Estimated by a model fitted to DFT

compound & symmetry & system & theory & fixed-charge binding energy (q = -1) [eV] \\
\hline
monoclinic HfO2 & P21/c & Ti on Hf's site next to interstitial Cr & ML-estimated HSE06 & 0.55 \\